orthorhombic CrNi2O8Pu in Cmmm by ML-r2SCAN+U => net magnetic moment 0.370 μB/atom
trigonal B12H12La in P31c by ML-r2SCAN => net magnetic moment 0.041 μB/atom
Fe8Ga16AsN23 in Pm by ML-HSEsol => net magnetic moment 0.001 μB/atom
cubic Fe3O6Y in Ia-3 by ML-HSEsol => net magnetic moment 0.000 μB/atom
cubic K2OSi in Fd-3m by ML-HSE06 => net magnetic moment 0.000 μB/atom
hexagonal Al2Ga2Ge2Y3 in P-62m by ML-r2SCAN => net magnetic moment 0.000 μB/atom
monoclinic CoMgO6Si2 in C2/c by ML-r2SCAN+U => net magnetic moment 0.001 μB/atom
hexagonal AlFe2Tm in P63/mmc by ML-r2SCAN (remark: 4f moments left out) => net magnetic moment 0.001 μB/atom
Hf16Ta2CdGa4C12Sn4 in P-3m1 by ML-r2SCAN+rVV10 => net magnetic moment 0.000 μB/atom
BaSr2P2W2O14 in P21 by ML-HSE06 => net magnetic moment 0.000 μB/atom
V3Fe5Au2 in Cmmm by ML-r2SCAN => net magnetic moment 0.585 μB/atom
monoclinic C2Ge3S24Sn3V16 in Cc by ML-B3LYP => net magnetic moment 0.000 μB/atom